Machine-learning estimates, not calculations

ML-estimated r2SCAN+rVV10 predicts that Ta2Ni (110) [I4/mcm] on Ca3BN3 (110) [P4/mmm] (remark: this method failed a lab check: work of separation) has an ideal work of separation of 3.2 J/m^2.

ML-estimated r2SCAN+rVV10 predicts that ScSe (100) [Fm-3m] on Pd (110) [Fm-3m] has an ideal work of separation of 3.3 J/m^2.

ML-estimated r2SCAN+rVV10 gives Au (111) [Fm-3m] on Cu2GeTe3 (101) [Imm2] an ideal work of separation of 1.3 J/m^2.

ML-estimated r2SCAN+rVV10 predicts that 6H SiC (0001)B on MgCl2 (0001) [P-3m1] has an ideal work of separation of 0.3 J/m^2.

ML-estimated r2SCAN+rVV10 predicts that P4/nmm SrTiN2(001) on I-42d MgGeAs2(001) has an ideal work of separation of 0.7 J/m^2.

ML-estimated r2SCAN+rVV10 gives Ta2N (10-10) [P-31m] on ZnF2 (110) [P4_2/mnm] (remark: this method failed a lab check: work of separation) an ideal work of separation of 2 J/m^2.

ML-estimated r2SCAN+rVV10 predicts that C (0001) [P6_3/mmc] on YAg (110) [Pm-3m] has an ideal work of separation of 0.8 J/m^2.

ML-estimated r2SCAN+rVV10 gives Fm-3m ThN(100) on Fm-3m CoSi2(110) an ideal work of separation of 2.7 J/m^2.

ML-estimated r2SCAN+rVV10 predicts that Ir3Si (001) [I4/mcm] on W (100) [Im-3m] has an ideal work of separation of 6.5 J/m^2.

ML-estimated r2SCAN+rVV10 gives Fm-3m GeTe(110) on Ama2 Sr2GeSe4(010) an ideal work of separation of 0.5 J/m^2.

ML-estimated r2SCAN+rVV10 gives FePt (101) [P4/mmm] on Nb (110) [Im-3m] an ideal work of separation of 4.6 J/m^2.

ML-estimated r2SCAN+rVV10 gives HfMo2 (110) [Fd-3m] on TaRuSb (110) [F-43m] (remark: this method failed a lab check: work of separation) an ideal work of separation of 3.9 J/m^2.